Rough figures, taken from calculations and perturbed at random.

The conduction offset (film less substrate) for I-42d CuBS2(101) on Cmcm MgTi2O5(110), according to approximate r²SCAN+rVV10 with HSE06 band edges, is 0.79 eV.
If approximate PBE0 is used for a Si-on-Hf antisite defect neighboring Si-site B in HfSiO₄ (I4₁/amd) (remark: the host may rearrange around B_Si–Si_Hf(+2)), the resulting transition level above valence band (+2/0) is 0.8 eV.
The approximate HSE06 functional places the migration barrier (within the (0 0 1) plane) for Ge hopping between interstitial positions in SiC (P6₃mc, 4H, 2+ charge state) at 2.28 eV.
Entry for Ta hopping between interstitial positions in SnO₂ (P4₂/mnm, rutile, 5+ charge state) (remark: r2SCAN's barrier changed by -0.42 eV from the smaller supercell to the larger, so it may not be converged in the cell's size; The lowest form's or the saddle's largest moves, in the smaller cell and then in HSE06, add up to over 0.8 Å, so HSE06's value is less sure): approximate r²SCAN migration barrier (along [1 0 0]) = 1.1 eV.
The approximate r²SCAN solute-vacancy binding energy (positive if they attract) for In migration by the vacancy mechanism in Mo (Im-3m, bcc, on Mo's site, paired with a vacancy of Mo) is 0.59 eV.
The table lists the approximate r²SCAN energy relative to the main interface site (in place of P, in the fourth atomic layer of InP) for C incorporated on As or P sites at the In₀.₅Al₀.₅As/InP(001) heterojunction interface (1.43 x 10^14 cm^-2) as 0.3 eV.
[approximate r²SCAN] The segregation energy per defect for the Rh Σ5(210) grain boundary with P at interstitial site 1 is -2.6 eV.
Question: For diffusion of the Cr_{Ni}-V_{Ni} complex in NiSi (Pnma, orthorhombic), what is the migration barrier (along [0 1 0]) in approximate r²SCAN? Answer: 2.23 eV.
If you need the hole barrier for a TiC(100)/ZnP₂(001) Schottky contact (remark: this method failed a lab check: a barrier's change between two metals on one substrate), approximate r²SCAN+rVV10 with HSE06 band edges gives 1.30 eV.
The approximate r²SCAN+rVV10 with HSE06 band edges value of the electron barrier from the lower sheet into the upper for a PtTeSe/PtSeTe heterobilayer is about -0.65 eV.
Approximate HSE06 predicts the binding energy (positive if they attract) (between neutral defects) for Hf-site La neighboring Hf-site Al in ordered Hf₀.₅Zr₀.₅O₂ (Pc, atomically ordered alloy) (remark: the host may rearrange around Al_Hf–La_Hf(0)) to be about 1.4 eV.
Method: approximate r²SCAN; property: lowest energy found relative to the nearest pair (charge -1, 4.08 Å apart); structure: O-site N neighboring Ge-site Hf in α-quartz GeO₂; value: about -0.55 eV.
The short answer is that the approximate r²SCAN+rVV10 with HSE06 band edges valence offset (film less substrate) for hexagonal CdS(101̄0)/PbSe(100) is about -1.17 eV.
System: B hopping between interstitial positions in TiC (Fm3̄m, rock-salt); functional: approximate r²SCAN; migration barrier (in all three dimensions): about 1.5 eV.
System: B incorporated on Al or Ga sites at the Al₀.₅Ga₀.₅As/GaAs(001) heterojunction interface (0.78 x 10^14 cm^-2); functional: approximate r²SCAN; segregation energy (from the interior of GaAs): about 0.01 eV.
Approximate r²SCAN | Mn hopping between interstitial positions in ordered Hf₀.₅Zr₀.₅O₂ (Pc, ordered ferroelectric, 3+ charge state, unpaired electrons: 4) | upper bound on the migration barrier (in all three dimensions) | about 2.85 eV
